Read every value below as a machine-learned estimate of what the stated method would give, not as a calculation or measurement. Some random noise has been added.

Estimated work of separation (relaxed separated slabs minus the joined interface, per unit area, with the impurity on its preferred side) for Ba(110) on TiC(110) with 1 ML of H where the two meet (remark: this method has passed no lab check, and failed one on pairs that react) (ML-estimated r2SCAN+rVV10): 2.0 J/m2.
[ML-estimated r2SCAN meta-GGA] The relaxed separation work (lower of the values for leaving the impurity on the film or on the substrate) for the Mo(110)/Mo2C(101) interface after the addition of Cr at 0.92 monolayer coverage (remark: not checked against measurements) is 4.89 J/m2.
The ML-estimated r2SCAN meta-GGA prediction for the work of separation after relaxation of an overlayer of Au(001) on YF3(111) with 1.2e15 Cr atoms per square centimetre at the buried interface (remark: not checked against measurements) is 0.5 J/m2.
For a system consisting of a complex of one vacancy and two Sn and one Sb on adjoining lattice sites in diamond cubic silicon (No. 227), the ML-estimated HSE06 hybrid DFT total complex binding energy (summed formation energies of the neutral constituents minus that of the neutral cluster) is 3.3 eV.
The ML-estimated HSE06 hybrid DFT binding energy (positive if they attract) (between neutral defects) for the complex formed by a Ta dopant on an In site and an As dopant on an In site in InP is 0.95 eV.
Within ML-estimated HSE06 hybrid DFT, the binding energy E_b (energy cost of separating the pair) for neutral defects for the (Wᵢ–Mg_Zr) defect complex in zircon (ZrSiO₄) comes to 6.95 eV.
The ML-estimated HSE06 hybrid DFT data give the binding energy (positive if they attract) (between neutral defects) for Ta at an interstitial site neighboring a substitutional Ni impurity at the Si site (Ta_i–Ni_Si) in zinc-blende SiGe (#216, ordered alloy structure) as 2.05 eV.
Question: For an interstitial Li atom sitting between the Zr2Cu (relaxed from COD 1524981) film and the Si(111) surface (remark: an idealized interface), what is the best-site segregation energy in ML-estimated r2SCAN meta-GGA? Answer: -1.0 eV.
For a system consisting of the Au-Be pair (Au_Hf–Be_Hf) in tetragonal hafnium(IV) silicate (I41/amd, No. 141), the ML-estimated HSE06 hybrid DFT association energy (neutral pair from neutral constituents, positive means attraction) is 1.0 eV.
Question: For rutile-type TiO2(101) coated with Re(0001), with 0.80 ML of F at the boundary (remark: not checked against measurements), what is the work of separation (relaxed, with the impurity staying on whichever surface gives the lower energy) in ML-estimated r2SCAN meta-GGA? Answer: about 0.4 J/m2.
Applied to a single S interstitial at the Ge(110) face beneath a layer of Yb (remark: an idealized interface), ML-estimated r2SCAN meta-GGA gives the interfacial dopant segregation energy as -4.6 eV.
In the ML-estimated HSE06 hybrid DFT description of the complex formed by substitutional iron and substitutional lithium in diamond cubic silicon, the binding energy (positive if they attract) (between neutral defects) is about 1.4 eV.
